Estimates for ideal, clean interfaces

crystal  method  remark  ideal work of separation (W_sep) [J/m²]
Cu15Si4 (100)/SiO2 (001) [P41212] stack  surrogate r2SCAN+rVV10  this method failed a lab check: work of separation  1.4